Machine-learning estimates, not calculations

[ML-estimated r²SCAN+rVV10] film of Fe(110) on La2SiO5(100) (remark: this method failed a lab check: a work of adhesion's change between two substrates): separation work = 1.2 J m⁻²
[ML-estimated r²SCAN+rVV10] Cu(100) (Fm-3m)/BaSe3(100) (P-421m) interface (remark: this method failed a lab check: work of separation): ideal work of separation (W_sep) = 1.88 J m⁻²
[ML-estimated r²SCAN+rVV10] LaS(100) (Fm-3m)/CaCd2P2(10-11) (P-3m1) interface (remark: this method failed a lab check: work of separation): ideal work of separation (W_sep) = 1.09 J m⁻²
[ML-estimated r²SCAN+rVV10] Na2O(111) (Fm-3m)/Y3TaO7(110) (C2221) interface: ideal work of separation (W_sep) = 0.95 J m⁻²